1. orthorhombic Rb2TeH18C20O6 (space group Pna21), (1 1 0) slab: an ML model of the study of adsorption in HSE06+D4 (starting from r²SCAN's structures) adsorption energy of N by HSE06+D4 1.79 eV
2. double perovskite Y2NiRuO6, (1 1 2) slab: ML-r²SCAN adsorption energy of N by r2SCAN 0.62 eV
3. hexagonal Sc4P3Se (space group P-6m2), (10-10) slab: ML-BEEF-vdW, on RPBE's structures adsorption energy of N by BEEF-vdW 0.03 eV
4. rhombohedral ZnGa4As4S (space group R3m), (10-14) slab: an ML model of the study of adsorption in HSE06+D4 (starting from r²SCAN's structures) adsorption energy of H by HSE06+D4 0.51 eV
5. rhombohedral Cd15O16 (space group R-3m), (10-14) slab: ML-RPBE adsorption energy of CO by RPBE -0.78 eV
6. monoclinic La5Cu7 (space group C2/m), (2 0 -1) slab: an ML model of the study of adsorption in HSE06+D4 (starting from r²SCAN's structures) adsorption energy of S by HSE06+D4 -3.39 eV
7. Ir2AgZn9 (space group P4/mmm), (111) surface: ML-r²SCAN adsorption energy of CO by r2SCAN -1.88 eV
8. tetragonal TiAl8 (space group I4/mmm), (3 0 1) slab: an ML model of the study of adsorption in HSE06+D4 (starting from r²SCAN's structures) adsorption energy of O by HSE06+D4 -1.91 eV
9. monoclinic Ba3Sr3Cu4O10 (space group P21/c), (1 0 -1) slab: ML-RPBE adsorption energy of O by RPBE 1.92 eV
10. cubic V15Zn2Ag (space group Im-3m), (1 1 0) slab: ML-r²SCAN adsorption energy of S by r2SCAN -3.68 eV
11. cubic sodium tantalum oxide (NaTaO3) (space group Pm-3m), (1 0 0) slab: ML-RPBE adsorption energy of CO by RPBE -0.42 eV
12. rhombohedral Al4Ge (space group R-3m), (10-14) slab: an ML model of the study of adsorption in HSE06+D4 (starting from r²SCAN's structures) adsorption energy of H by HSE06+D4 -0.08 eV
13. tetragonal NiZn (space group P4/mmm), (1 0 1) slab: ML-r²SCAN adsorption energy of H2O by r2SCAN -0.47 eV
14. HfNiGe (space group Pnma), (210) surface: ML-RPBE adsorption energy of CH3 by RPBE 0.42 eV
15. La2NbC3 (space group Pnma), (013) surface: ML-RPBE adsorption energy of H by RPBE -0.95 eV
16. Ba3CdGe2 (space group P21/c), (011) surface: an ML model of the study of adsorption in HSE06+D4 (starting from r²SCAN's structures) adsorption energy of O by HSE06+D4 -1.22 eV